{"formula": "YVO4", "sg": "C2/c, no. 15", "case": "copper at an interstitial site (Cu_i)", "xc": "an ML model of the study of a defect (r²SCAN, against HSE06's band edges)", "remark": "further charges may be stable", "energy of formation of the defect with the Fermi energy at the gap centre, in the growth limit that favours it [eV]": 1.14}
{"formula": "LaFeRe2B7", "sg": "Pbam, no. 55", "case": "(211) facet", "xc": "ML-r²SCAN", "DFT-r2SCAN adsorption energy of atomic oxygen [eV]": -1.86}